Machine-learning estimates:

Ba<sub>3</sub>SiO<sub>5</sub> (I4/mcm, tetragonal), (100) surface, from the bulk band edges; ML-r2SCAN; IP: 2.56 eV